Surrogate-model predictions

cubic Yb(100) on a trigonal Tm2O2S(0001) substrate / estimated r2SCAN+rVV10 (remark: this method failed a lab check: work of separation) / work of separation 1.78 J/m²
trigonal SiTe2(0001) on a trigonal Se(10-10) substrate / estimated r2SCAN+rVV10 (remark: this method failed a lab check: work of separation) / work of separation 0.24 J/m²
marcasite-type CuSe2(010) on a cubic Fe4N(100) substrate / estimated r2SCAN+rVV10 / work of separation 3.38 J/m²
P63/mmc MoSe2(0001) on R-3c CaCO3(0001) / estimated r2SCAN+rVV10 / work of separation 0.26 J/m²
rhombohedral Ni3Se2(10-11) on a rhombohedral NiS(11-20) substrate / estimated r2SCAN+rVV10 / work of separation 0.96 J/m²
Fm-3m NaCl(110) on Fd-3m Si(110) / estimated r2SCAN+rVV10 / work of separation 0.63 J/m²
cubic LaPd3(100) on a cubic RbCl(100) substrate / estimated r2SCAN+rVV10 (remark: this method failed a lab check: work of separation) / work of separation 0.43 J/m²
tetragonal Cu2CdSnS4(001) on a tetragonal MgH2(101) substrate / estimated r2SCAN+rVV10 / work of separation 0.52 J/m²